## NiPt6Mn (space group C2/m)
ML-r²SCAN results
plasma frequency: 3.9 eV

## CoNi4Ru4 (space group Ccce)
ML-r²SCAN results
plasma frequency: 3.7 eV

## DyRu3Sb2 (space group P6/mmm)
ML-r²SCAN results
plasma frequency: 4.2 eV

## HfV2Ru5B2 (space group Cmmm)
ML-r²SCAN results
plasma frequency: 2.4 eV

## Ho2Co2Sn (space group Immm)
ML-r²SCAN results
plasma frequency: 2.7 eV

## Hf4NbPd3 (space group P4/mmm)
ML-r²SCAN results
plasma frequency: 4.5 eV

## Ni8Pd2Cu (space group P-1)
ML-r²SCAN results
plasma frequency: 5.2 eV

## Ca2ZnBiO6 (space group Fm-3m)
ML-r2SCAN+U results
plasma frequency: 2.4 eV

## CuNi2SeS2 (space group Cmc2_1)
ML-r²SCAN results
plasma frequency: 2.0 eV

## IrSiBi (space group R-3m)
ML-r2SCAN+rVV10 results
plasma frequency: 5.7 eV

## Sr3In2Al4 (space group Imm2)
ML-r²SCAN results
plasma frequency: 3.1 eV

## Sr2PdCu3Zn4 (space group P-4m2)
ML-r²SCAN results
plasma frequency: 5.2 eV

## Sc5Co2Zn (space group I4/mcm)
ML-r²SCAN results
plasma frequency: 1.9 eV

## Fr2Ag2VTe4 (space group C222)
ML-r2SCAN+rVV10 results
plasma frequency: 0.8 eV

## La2MnNi9 (space group P4/mmm)
ML-r²SCAN results
plasma frequency: 3.1 eV

## Ag5Al3 (space group Cmmm)
ML-r²SCAN results
plasma frequency: 7.3 eV

## Tb3Ta2Ni10Sb10 (space group P4mm)
ML-r²SCAN results
plasma frequency: 2.6 eV

## LaYAlCo2Au3 (space group R-3m)
ML-r²SCAN results
plasma frequency: 2.8 eV

## TaWMn4 (space group P-3m1)
ML-r2SCAN, from the Fermi surface results
mean plasma frequency: 1.6 eV

## FeGe2 (space group P4/mmm)
ML-r²SCAN results
plasma frequency: 2.8 eV

## CrTiSe2 (space group P-3m1)
ML-r2SCAN+rVV10 results
plasma frequency: 2.0 eV

## OsIr3 (space group I4/mmm)
ML-r²SCAN results
plasma frequency: 8.6 eV

## Ag6Ge (space group R-3)
ML-r²SCAN results
plasma frequency: 5.9 eV

## Pt2Pd3Ga8 (space group Cmmm)
ML-r²SCAN results
plasma frequency: 6.0 eV

## Mg8PdAg2 (space group Pm-3)
ML-r²SCAN results
plasma frequency: 5.4 eV

## RhTaZnSn (space group F-43m)
ML-r²SCAN results
plasma frequency: 1.9 eV

## La6Nb6CoRh3 (space group P-31m)
ML-r²SCAN results
plasma frequency: 2.9 eV

## MgCo5 (space group P4/mmm)
ML-r²SCAN results
plasma frequency: 6.0 eV

## La10CoNi2SnGeIr2 (space group P2/m)
ML-r²SCAN results
plasma frequency: 2.1 eV

## Ba3Pd7Cu2 (space group R-3m)
ML-r²SCAN results
plasma frequency: 2.2 eV

## Y2Sc2Si3Ge3Pd2 (space group Fmmm)
ML-r²SCAN results
plasma frequency: 2.9 eV

## Sr3La12Re2Pt2 (space group I4/mmm)
ML-r²SCAN results
plasma frequency: 2.0 eV